# Surrogate-model predictions

Formula & Symmetry & Case & Functional & Result \\
\hline
W3Ga2K2TeO16 & P2 & neutral oxygen vacancy, oxygen-rich environment & ML-r²SCAN & formation energy E_f 1.76 eV \\
SrAl2Sb2O7 & R-3 & - & ML-r²SCAN & modulus of rigidity 27.7 GPa \\